Machine-learning estimates, not calculations

formula, case, theory, result
cubic diamond (C), complex of In occupying one C site and Mg on the C sublattice at nearest-neighbour separation, ML-predicted HSE06, binding energy (positive if they attract) (In_C(+1) + Mg_C(+1) → In_C–Mg_C(+2)) 6.11 eV
α-Al2O3, complex of Li on the Al sublattice and the K interstitial at nearest-neighbour separation, estimated HSE06, neutral binding energy 8.07 eV